| compound | symmetry | functional | result |
|---|---|---|---|
| ZnSrP<sub>2</sub> | Pnma, no. 62 | ML-DFT (r2SCAN) | C44 40.4 GPa |
| Rh<sub>2</sub>Ag<sub>3</sub>Cr<sub>4</sub>Ta<sub>9</sub> | Pmm2, no. 25 | ML-DFT (r2SCAN) | longitudinal sound velocity v<sub>L</sub> 4.56 km/s |
| Ir<sub>4</sub>Sr<sub>4</sub>Si | P4<sub>2</sub>/n, no. 86 | ML-DFT (r2SCAN) | product of resistivity and mean free path 31.4 ×10⁻¹⁶ Ω m² |
| Pd<sub>12</sub>NbSc<sub>3</sub> | P4/mmm, no. 123 | ML-DFT (r2SCAN) | net magnetic moment μ 0.000 μB/atom |